Estimated by a model fitted to DFT

[surrogate HSE06] zinc-blende ZnS in F-43m, Ag on Zn's site next to Ca on Zn's site: pair binding energy (energy released on pairing) for Ag_Zn[+] + Ca_Zn[0] -> (Ag_Zn–Ca_Zn)[+] = 0.11 eV
[ML-HSE06] wurtzite GaN in P63mc, As substituting for Ga neighboring Si substituting for Ga: pair binding energy (energy released on pairing) for As_Ga[0] + Si_Ga[+] -> (As_Ga–Si_Ga)[+] = 0.24 eV